Estimates from a network trained on simulations (not first-principles results):

KAu(SO4)2 (C2/c), O vacancy by ML-HSE06 (remark: further charges may be stable) => transition level above valence band (+1/0) 0.97 eV
Rh(BF4)F2 (P21/c) by ML-r2SCAN => electron effective mass 7.0 m_e
tin(IV) oxide (I4₁/amd), (110) facet by ML-r2SCAN => ionization potential 7.72 eV
Tl₂SrSe₂O₈ (R-3m), Se hopping between interstitial positions, ion charge: 2, path: the easiest by ML-HSE06 on a learned potential's paths => migration barrier 0.62 eV
AlCuCa₂O₃S (P4/nmm) by ML-r2SCAN and HSE06 => electronic permittivity 4.23
HfNI bilayer by ML-r2SCAN+rVV10 (remark: this method failed a lab check) => work of separation 0.277 J/m²
aluminium (P6₃/mmc), dilute-limit Ir incorporation by ML-r2SCAN => heat of solution from its element -2.19 eV
Al₃In₂Bi₅Ge (P-6m2), (0001) facet by ML-RPBE => adsorption energy of NH2 by RPBE 0.04 eV
IrSi₆₄ (R-3m) by ML-r2SCAN => bulk modulus 97 GPa
SnP2S6 (R3) by ML-r2SCAN+rVV10 => hole mass 1.56 m_e
Cs₄PoSe (P4/mmm) by ML-HSE06 => predicted band gap 2.21 eV
Rh₂Pd₃Y (Cmmm) by ML-r2SCAN => predicted band gap 0.00 eV